Estimated by a model fitted to DFT

* CoGa(110) [Pm-3m] deposited on BaSrTi2O6(110) [I4mm] [perovskite (100)]: ML-predicted r2SCAN+rVV10 (remark: this method failed a lab check: work of separation) interfacial work of separation 1.48 J m⁻²
* MoB(001) [I41/amd] deposited on MoTe2(001) [P21/m]: ML-predicted r2SCAN+rVV10 interfacial work of separation 1.19 J m⁻²
* Fdd2 Sr3As4(110) on Pna21 ZnCl2(100): ML-predicted r2SCAN+rVV10 interfacial work of separation 0.96 J m⁻²
* NbO(100) [Pm-3m] deposited on ZrGe2(010) [Cmcm]: ML-predicted r2SCAN+rVV10 interfacial work of separation 3.67 J m⁻²
* CdTe(100) [F-43m] deposited on SrSi6N8(100) [Imm2]: ML-predicted r2SCAN+rVV10 interfacial work of separation 0.83 J m⁻²
* Er(0001) [P63/mmc] deposited on WSi2(110) [I4/mmm]: ML-predicted r2SCAN+rVV10 interfacial work of separation 3.73 J m⁻²
* CoSi(110) [P213] deposited on Na3P(0001) [P63/mmc]: ML-predicted r2SCAN+rVV10 (remark: this method failed a lab check: work of separation) interfacial work of separation 1.13 J m⁻²
* Im-3m Nb(100) on I4/mmm SnF4(001): ML-predicted r2SCAN+rVV10 (remark: this method failed a lab check: work of separation) interfacial work of separation 2.89 J m⁻²
* YB2(10-10) [P6/mmm] deposited on Sb(0001) [R-3m]: ML-predicted r2SCAN+rVV10 interfacial work of separation 2.15 J m⁻²
* Nb(100) [Im-3m] deposited on Al2O3(01-12) [R-3c]: ML-predicted r2SCAN+rVV10 (remark: this method failed a lab check: work of separation) interfacial work of separation 1.73 J m⁻²
* P6/mmm YSi2(11-20) on Pm-3m YbHg(110): ML-predicted r2SCAN+rVV10 interfacial work of separation 1.7 J m⁻²
* W(110) [Im-3m] deposited on LaMg3(100) [Fm-3m]: ML-predicted r2SCAN+rVV10 interfacial work of separation 2.66 J m⁻²
* Ti5Si4(101) [P41212] deposited on ScPt(110) [Pm-3m]: ML-predicted r2SCAN+rVV10 interfacial work of separation 2.97 J m⁻²
* Fm-3m TaN(100) on Immm Na2PtO2(011): ML-predicted r2SCAN+rVV10 (remark: this method failed a lab check: work of separation) interfacial work of separation 0.92 J m⁻²
* LaNi2(100) [Fd-3m] deposited on YSe(100) [Fm-3m]: ML-predicted r2SCAN+rVV10 interfacial work of separation 1.46 J m⁻²
* PdCoO2(0001) [R-3m] deposited on Dy(0001) [P63/mmc]: ML-predicted r2SCAN+rVV10 interfacial work of separation 5.92 J m⁻²
* P63/mmc Hf3Al3C5(0001) on Pnna BiNbO4(010): ML-predicted r2SCAN+rVV10 (remark: this method failed a lab check: work of separation) interfacial work of separation 1.89 J m⁻²
* TlInTe2(110) [I4/mcm] deposited on CdS(110) [F-43m]: ML-predicted r2SCAN+rVV10 interfacial work of separation 0.72 J m⁻²
* Pb(111) on MgF2(101) (rutile type): ML-predicted r2SCAN+rVV10 (remark: this method failed a lab check: a work of adhesion's change between two substrates) interfacial work of separation 0.32 J m⁻²
* V3Si(110) [Pm-3n] deposited on CoSi2(110) [Fm-3m]: ML-predicted r2SCAN+rVV10 interfacial work of separation 4.48 J m⁻²
* FeAl3Si2(100) [Pbcn] deposited on Mo(110) [Im-3m]: ML-predicted r2SCAN+rVV10 interfacial work of separation 3.84 J m⁻²
* P4/mmm Ba2Nb5O9(001) on Pm-3m NbO(100): ML-predicted r2SCAN+rVV10 interfacial work of separation 4.04 J m⁻²
* Fm-3m LaMg3(100) on P-421c Pd4Se(001): ML-predicted r2SCAN+rVV10 interfacial work of separation 4.05 J m⁻²
* Pt2Si(101) [I4/mmm] deposited on LaOS(111) [Cmce]: ML-predicted r2SCAN+rVV10 (remark: this method failed a lab check: work of separation) interfacial work of separation 1.02 J m⁻²
* Sr2Ru3O10(100) [C2/m] deposited on CoSn2(101) [I4/mcm]: ML-predicted r2SCAN+rVV10 interfacial work of separation 1.22 J m⁻²
* In(110) [I4/mmm] deposited on LaYO3(001) [Pnma]: ML-predicted r2SCAN+rVV10 (remark: this method failed a lab check: work of separation) interfacial work of separation 0.84 J m⁻²
* K2UO4(001) [I4/mmm] deposited on Si(100) [Fd-3m]: ML-predicted r2SCAN+rVV10 interfacial work of separation 0.33 J m⁻²
* Ir(100) [Fm-3m] deposited on NiS(02-21) [R3m]: ML-predicted r2SCAN+rVV10 interfacial work of separation 3.21 J m⁻²
* I4/mcm TiSb2(110) on P-6m2 WC(11-20): ML-predicted r2SCAN+rVV10 interfacial work of separation 3.39 J m⁻²
* TiW(110) [Fd-3m] [bcc (110)] deposited on YH2(111) [Fm-3m]: ML-predicted r2SCAN+rVV10 interfacial work of separation 2.27 J m⁻²
* SnS(100) [Pnma] deposited on RbAu(110) [Pm-3m]: ML-predicted r2SCAN+rVV10 interfacial work of separation 0.57 J m⁻²
* CoPt(101) [P4/mmm] deposited on V2B3(010) [Cmcm]: ML-predicted r2SCAN+rVV10 interfacial work of separation 4.59 J m⁻²